Bear in mind that ScCuTe2 [C2/m] has an ML-estimated effective mass of 0.88 m_e. Bear in mind that MgAs2 [I4122] has an ML-estimated effective mass of 0.316 m_e.